Estimates, from a fitted model

Columns: ML-estimated incompressibility [GPa]; ML-estimated melting temperature [K]
HfPd4Ti2 is 160 1594
GaB3O6 is 110 1149
As2Te2.7Se0.3 is 36 658
Ba3Mo0.97W0.03NbO8.5 is 70 1740
RbKO is 30 905
Ba0.15Sr0.85MgAsF is 54 1574
Sr3P is 20 1160
Sr2FeH6 is 53 1299